Machine-learning estimates, not calculations

Compound & Space group & System & Theory & Result \\
\hline
diamond cubic Si & Fd-3m & defect pair of substitutional Te and Cr in an interstitial position & estimated HSE06 & association energy (neutral defects, positive means attraction) 0.75 eV \\
rutile SnO$_{2}$ & - & defect pair of substitutional S on the O site and H in an interstitial position & estimated HSE06 & association energy (($\mathrm{S_{O}}$–$\mathrm{H_{i}}$)$^{+3}$ formed from $\mathrm{S_{O}}^{+2}$ + $\mathrm{H_{i}}^{+1}$, positive means attraction) -0.47 eV \\